Output of a DFT surrogate for materials that may not exist (not calculations).

ML-DD-RSH-CAM gives a native Ni interstitial in monoclinic Ca18MgTa2Ni3N19 (space group No. 3) (remark: further charges may be stable) an E(0/1+) - E_VBM of 1.60 eV.